Estimates for ideal, clean interfaces

orthorhombic IrGe(011)/monoclinic ZrSe$_3$(001) stack by surrogate r2SCAN+rVV10 (remark: this method failed a lab check: work of separation) => work of separation 0.75 J/m²